Estimates, from a fitted model

Columns: ML-estimated volume per atom [Å³]; ML-estimated characteristic Debye temperature [K]; ML-estimated highest phonon frequency [cm^-1]
CaHo2O4 | 13.83 408 638
IrC5O2In4H6Cl | 14.30 220 2837
Al2C7 | 10.41 685 1717
Rb2ZnI4 | 44.2 103 169
KC4O2Br2H3S | 15.85 197 3005
MgIrAu2O4 | 12.49 303 717
TmRh2B2 | 13.52 315 713
GdBi5NiO10 | 15.09 270 660
Se8O | 26.5 151 526
Ti6GaSn4 | 18.52 369 322
AgB6Br6 | 21.9 170 1147
LaAgSe2 | 25.7 215 174
Os0.93Ru0.07AsS | 16.07 432 465
LaSn2SbRh2 | 21.7 265 219
LiNi3Sn4 | 17.41 291 319
V3SiC | 11.66 598 701